ML estimates

We ran ML-r2SCAN+rVV10 with HSE06 band edges on rutile-type TiO2(101) covered by Pt(111) and found that its Schottky barrier height for electrons is 0.9 eV.
We ran ML-r2SCAN meta-GGA on tellurium dissolved at low concentration in hafnium metal (space group P63/mmc) and found that its solution energy relative to the elemental solute is -0.3 eV.
We ran ML-r2SCAN with HSE06 band edges on Cl_i in Y5ScN6 (space group C2/m) (at the chemical potential limit most favorable to the defect) (remark: further charges may be stable) and found that its defect formation energy at mid-gap is 5.2 eV.
We ran ML-HSE06 hybrid DFT on Na3Er3Cu3S10 (space group P1) (remark: 4f levels left out) and found that its predicted E_gap is 0.2 eV.
We ran ML-r2SCAN meta-GGA on neutral v_O in Ag23Hg(CO4)(AsO4)7 (space group P1) (in the oxygen-rich limit) and found that its defect formation enthalpy ΔH_f is 1.1 eV.
When the Ba5CaSe6 (20-1) surface (space group C2/m) (from the bulk band edges) is calculated with ML-HSE06 hybrid DFT, the VBM depth below vacuum is 4.7 eV.
When the interface between a-Ta0.7Ga0.3O2.2 and GaSb is calculated with ML-r2SCAN with hybrid band edges (remark: a learned potential made the glass; this method failed a lab check), the electron tunneling barrier is 1.5 eV.
When amorphous Ga0.66Y0.34O0.46N0.69 is calculated with ML-r2SCAN+rVV10 (remark: a learned potential made the glass), the ΔE_f is -1.6 eV atom⁻¹.